crystal  symmetry  theory  minimum unscreened plasma energy over polarizations [eV]
orthorhombic V$_{12}$WAl$_3$  Pmmm  ML-DFT (r2SCAN)  2.10